Machine-learning estimates for possibly hypothetical materials (not simulated directly)

We ran ML-r2SCAN+rVV10 with HSE06 band edges on Fm-3m TiN(100)/P-6c2 BaTiSi3O9(11-20) (remark: this method failed a lab check) and found that its E_c − E_F at the interface is 1.01 eV.
We ran ML-r2SCAN+rVV10 with HSE06 band edges on Fm-3m ThN(100)/P4/nmm NdOBr(001) (remark: this method failed a lab check; 4f levels left out) and found that its E_c − E_F at the interface is 0.47 eV.
We ran ML-r2SCAN+rVV10 with HSE06 band edges on Fm-3m TaN(100)/P4_2/mnm SnO2(101) (remark: this method failed a lab check) and found that its E_c − E_F at the interface is -0.27 eV.
We ran ML-r2SCAN+rVV10 with HSE06 band edges on Pm-3n Nb3Au(111)/Fm-3m SrO(100), fit 2 (remark: this method failed a lab check) and found that its E_c − E_F at the interface is 0.91 eV.
We ran ML-r2SCAN+rVV10 with HSE06 band edges on R-3m Bi(01-12) on P4/nmm BaHBr(001) (remark: this method failed a lab check) and found that its E_c − E_F at the interface is 1.89 eV.
We ran ML-r2SCAN+rVV10 with HSE06 band edges on P4/mmm NbIr(100)/Pca2_1 ZrO2(210) (remark: this method failed a lab check) and found that its E_c − E_F at the interface is 1.24 eV.
When P6/mmm ScB2(0001)/P6_3mc GaN(10-10) is calculated with ML-r2SCAN+rVV10 with HSE06 band edges (remark: this method failed a lab check), the E_c − E_F at the interface is 0.71 eV.
When Pnma Ir2Si(010)/I-42d AgGaS2(110) is calculated with ML-r2SCAN+rVV10 with HSE06 band edges (remark: this method failed a lab check), the E_c − E_F at the interface is 0.74 eV.